Surrogate-model predictions

Fm-3m ErAs(100) on P63/mmc Tc(0001)
functional: estimated r2SCAN+rVV10
work per unit area to separate the interface into two free surfaces: 2.5 J/m2